Estimates, from a fitted model

Quick answer: NdNb3 has a room-temperature ML-estimated C_11 of 160 GPa.